Ag2KMoF6 (I4/mmm) was studied in ML-r2SCAN+U and HSE06, where its static dielectric constant κ equals 8.6.